At the ML-r2SCAN with HSE06 band edges level, Pr on Ga's site in AgZn3GaS5 (P1) (in the growth that favours it most) (remark: further charges may be stable) shows a formation energy with Fermi level in mid gap of 1.69 eV.
At the ML-optB86b-vdW level, Al₂Si₂MoAu (No. 2) shows an estimated band gap of 0.00 eV.
According to ML-r2SCAN and r2SCAN+rVV10, K₃SbO₄ (No. 62) has a static permittivity of 7.2.
At the ML-r2SCAN+rVV10 with HSE06 band edges level, the Bi₂Te₃(0001) [R-3m]/Cs₂HgO₂(001) [I4/mmm] heterojunction shows a valence offset (film less substrate) of -0.33 eV.